These calculated values have been blurred a little, so none is exact

Compound & System & Theory & Charge-state transition level (+1/0) referenced to the VBM [eV] \\
\hline
α-GaN & P_N-N_i pair & approximate HSE06 & 1.9 \\